# ML estimates for possibly hypothetical materials

Al2PuN3 in Cmc21, (310) surface / ML-r2SCAN meta-GGA / valence band maximum below the vacuum level: 3.30 eV